Estimated by a model fitted to DFT

Calculations on an Al(111)/MgTiO3(10−14) (ilmenite structure) stack with ML-r²SCAN+rVV10 (remark: this method failed a lab check: a work of adhesion's change between two substrates) yield an interface separation energy of 0.9 J/m².
With ML-r²SCAN+rVV10, we obtain for the NbRuSb(110)/cubic PbTiO3(110) interface a work of separation per unit area of 2 J/m².